crystal & symmetry & case & method & remark & result \\
\hline
orthorhombic Cd$_3$Bi$_2$O$_6$ & Pbam & (110) facet & ML-r²SCAN & - & ionization potential 5.5 eV \\
elpasolite Rb$_2$NaInF$_6$ & - & - & ML-r²SCAN & - & m$_e$* 0.6 m_e \\
orthorhombic La$_5$TbZn$_2$PdSe$_4$ & Cmmm & - & ML-PBEsol & - & heat of formation -1.4 eV/atom \\
monoclinic NaSnO(AsO$_4$) & P2$_1$/c & - & ML-r2SCAN+rVV10 & - & shear modulus G 46 GPa \\
(Ta$_2$O$_5$)$_{0.333}$(TiO$_2$)$_{0.333}$(Y$_2$O$_3$)$_{0.116}$(ZrO$_2$)$_{0.217}$ glass & - & - & ML-r2SCAN with HSE06's shift & a learned potential made the glass; this method failed a lab check & estimated band gap energy by the Tauc method 4.4 eV \\
tetragonal Sr$_3$GeO$_5$ & P4/ncc & point defect Li$_{Sr}$ & ML-DD-RSH-CAM & further charges may be stable & (-/0) charge transition level above the VBM 2.3 eV \\
RhSi on a Cd$_2$SeTe (001) substrate & - & - & ML-r²SCAN & - & interfacial energy σ 1.3 J m-2 \\
TiSe$_2$ contact to monolayer MoSe$_2$ & - & - & ML-r2SCAN+rVV10 & - & unrelaxed work of adhesion 0.3 J m-2 \\
Sr2Mn4GePd & I4mm & - & ML-r²SCAN & - & K$_0$ 50 GPa \\
a-Si$_{0.65}$Ca$_{0.14}$Ti$_{0.12}$Al$_{0.09}$O$_{1.81}$ & - & - & ML-r2SCAN with HSE06's shift & a learned potential made the glass; this method failed a lab check & estimated band gap energy by the Tauc method 4.7 eV \\
ScMoAl & Amm2 & - & ML-r²SCAN & - & plasma energy 2.4 eV \\
(Ta$_2$O$_5$)$_{0.324}$(SiO$_2$)$_{0.473}$(MgO)$_{0.176}$(Al$_2$O$_3$)$_{0.027}$ glass & - & - & an ML model of a learned potential & - & density (d) 4.9 g/cm^3 \\
Cd3B2Se6 & C2/c & - & ML-r2SCAN+rVV10 & without LO-TO splitting & highest-frequency Γ mode without LO–TO splitting 741 1/cm \\
Ho2Co2Pb & Cmmm & (010) surface & ML-r²SCAN & - & r²SCAN adsorption energy of OH -2.1 eV \\
amorphous Ag65Al21Zn9Hf5 oxide & - & - & ML-r²SCAN & a learned potential made the glass & static relative permittivity ε$_r$ 15 \\
orthorhombic BaZnOS (110)/GaSe (0001) [P-6m2] interface & - & - & ML-r2SCAN+rVV10 & this method failed a lab check & ideal work of separation 0.3 J m-2 \\
RbGa3Se5 & P21/c & - & ML-r²SCAN & - & ε$_∞$ (r2SCAN) 5.3 \\
crystalline Zr3AlV4 on amorphous ZrO2 with 7 O/nm² between them & - & - & ML-r²SCAN & a learned potential made the glass & unrelaxed W$_{sep}$ 3.2 J m-2 \\
monoclinic Sb$_4$Si$_3$Se & Pm & (10-1) facet & ML-r2SCAN+rVV10 & - & surface energy γ 0.4 J m-2 \\
HfO$_{1.22}$N$_{0.52}$/InGaP$_2$ interface & - & - & ML-r2SCAN with hybrid band edges & a learned potential made the glass; this method failed a lab check & conduction-band offset ΔE$_c$ (Hf$_1$O$_{1.22}$N$_{0.52}$ minus InGaP$_2$) 1.4 eV \\
Fm-3m NdS(100) on Fm-3m PbSe(110) & - & - & ML-r2SCAN+rVV10 & this method failed a lab check & ideal work of separation 1.0 J m-2 \\
Ru$_2$Si on a GaAs (001) substrate & - & - & ML-r2SCAN with HSE06 band edges & this method failed a lab check & φ$_{Bn}$ 0.7 eV \\
HfSiO$_4$ with a largely disordered AuTi metal gate & - & - & ML-r²SCAN & a learned potential made the glass; this method failed a lab check & effective metal work function 4.1 eV \\
rhombohedral Rb$_4$YAc$_3$O$_8$ & R-3m & calculated at 300 K & ML-r²SCAN & - & κ$_{lat}$ without phonon-isotope scattering 2.6 W/(m K) \\
BaAu2Cu & R3m & - & ML-r²SCAN & - & plasma energy 4.6 eV \\
tetragonal RbTlCl$_2$ & P4/mmm & - & ML-HSE06 & - & estimated energy gap 3.4 eV \\
hexagonal Hf$_5$Al$_3$N (0001)/tetragonal CuInS$_2$ (101) interface & - & - & ML-r2SCAN+rVV10 & this method failed a lab check & ideal work of separation 3.0 J m-2 \\
rhombohedral Sr$_2$MnRuO$_6$ & R-3 & - & ML-r2SCAN+U & without LO-TO splitting & highest-frequency Γ mode without LO–TO splitting 709 1/cm \\
cubic PdCu$_3$ (100)/orthorhombic GeSe (100) Schottky contact, fit 3 & - & - & ML-r2SCAN+rVV10 with HSE06 band edges & this method failed a lab check & φ$_{Bn}$ 0.5 eV \\
hexagonal C (0001)/cubic Li$_2$Te (110) Schottky contact & - & - & ML-r2SCAN+rVV10 with HSE06 band edges & this method failed a lab check & φ$_{Bn}$ 2.2 eV \\
Ti3Rh2Ga3 & P-62m & - & ML-r²SCAN & - & shear modulus G 72 GPa \\
Cu (111) on top of rock salt-structured BaO (001) & - & - & ML-r2SCAN+rVV10 with HSE06 band edges & - & φ$_{Bn}$ 1.7 eV \\